CaLa3Cu4 (P4/mmm) by ML-DFT (r2SCAN) → unscreened plasma frequency 4.45 eV